Estimated by a model fitted to DFT

hexagonal Pm(0001)/hexagonal ZrB<sub>2</sub>(0001) stack | ML-r2SCAN+rVV10 | interfacial work of separation: 3.89 J/m²
Pnma BaI2(101) on Pmc21 InGaN2(110) [wurtzite (10-10)] | ML-r2SCAN+rVV10 | interfacial work of separation: 0.84 J/m²
cubic ScSb(100)/orthorhombic Zr<sub>3</sub>AlN(001) stack | ML-r2SCAN+rVV10 | interfacial work of separation: 2.05 J/m²
Fm-3m DyH2(110) on P-6m2 WC(10-10) | ML-r2SCAN+rVV10 | interfacial work of separation: 2.58 J/m²
Fd-3m LaPt2(100) on R-3m Ba3V2O8(01-15) | ML-r2SCAN+rVV10 (remark: this method failed a lab check: work of separation) | interfacial work of separation: 1.26 J/m²
hexagonal Zr(0001)/tetragonal Pt<sub>3</sub>Ge(101) stack | ML-r2SCAN+rVV10 | interfacial work of separation: 4.92 J/m²
tetragonal Ta<sub>2</sub>B(001)/cubic LaPt<sub>2</sub>(100) stack | ML-r2SCAN+rVV10 | interfacial work of separation: 3.8 J/m²
P63/mmc Pm(0001) on I-42d CuBSe2(101) | ML-r2SCAN+rVV10 (remark: this method failed a lab check: work of separation) | interfacial work of separation: 2.24 J/m²
P-6m2 MoP(0001) on C2/m HgCdO2(010) | ML-r2SCAN+rVV10 (remark: this method failed a lab check: work of separation) | interfacial work of separation: 3.57 J/m²
orthorhombic FeB(001)/cubic Ir(111) stack | ML-r2SCAN+rVV10 | interfacial work of separation: 4.59 J/m²
Pnma PtSi(101) on I-42d CdSiAs2(110) | ML-r2SCAN+rVV10 (remark: this method failed a lab check: work of separation) | interfacial work of separation: 1.68 J/m²
B2 ErMg(100)/cubic Cu<sub>3</sub>Au(111) stack | ML-r2SCAN+rVV10 | interfacial work of separation: 2.91 J/m²
trigonal Li<sub>2</sub>ZrF<sub>6</sub>(10-10)/trigonal HfS<sub>2</sub>(0001) stack | ML-r2SCAN+rVV10 | interfacial work of separation: 0.22 J/m²
monoclinic Ta<sub>2</sub>Te<sub>3</sub>(20-1)/orthorhombic PdSi(101) stack | ML-r2SCAN+rVV10 | interfacial work of separation: 0.83 J/m²
hexagonal Zr(0001)/orthorhombic CaAg(001) stack | ML-r2SCAN+rVV10 | interfacial work of separation: 2.08 J/m²
Cmcm BaPd(010) on P42/nmc Nb4O5(100) | ML-r2SCAN+rVV10 | interfacial work of separation: 1.81 J/m²